Machine-learning estimates, not calculations

tetragonal InGaAs$_2$(112) [zincblende (110)] covered by orthorhombic LaYO$_3$(001) / surrogate r2SCAN+rVV10 / W$_{sep}$ 1.3 J/m²
rhombohedral Al$_2$O$_3$(01$\bar{1}$2) covered by α-Pt$_2$Si(101) / surrogate r2SCAN+rVV10 (remark: this method failed a lab check: work of separation) / W$_{sep}$ 1.1 J/m²
tetragonal LaOF(101) covered by rhombohedral MoS$_2$(0001) / surrogate r2SCAN+rVV10 / W$_{sep}$ 0.3 J/m²
bcc Ta(100) covered by tetragonal V$_5$Si$_3$(100) / surrogate r2SCAN+rVV10 / W$_{sep}$ 5.8 J/m²